{"compound": "C15b LaNi4Mg", "method": "ML-DFT-r2SCAN", "formation energy per atom [eV per atom]": -0.23}
{"compound": "KLa4Rh6Au6", "space_group": "Im-3m", "method": "ML-DFT-r2SCAN", "formation energy per atom [eV per atom]": -0.57}